Estimates for ideal, clean interfaces

Crystal & Method & Remark & Separation work [J/m^2] \\
\hline
ZrIr3 (100) (Pm-3m)/C (0001) (P6_3/mmc) & estimated r²SCAN+rVV10 & - & 1 \\
Li (100) (Im-3m)/RbHoS2 (0001) (R-3m) & estimated r²SCAN+rVV10 & this method failed a lab check: work of separation & 0.21 \\